compound & space group & theory & result \\
\hline
Sr2PtAu3 & Pmm2 & ML-r²SCAN & reflectivity (650 nm) 37.9 % \\
KNF6 & Ia-3 & ML-r²SCAN & modulus of elasticity 13.8 GPa \\
Sc3Ni2Au3 & P-62m & ML-r²SCAN & universal anisotropic index 0.136 \\
NiAuIn2S4 & Fmm2 & ML-HSE & refraction index 2.75 \\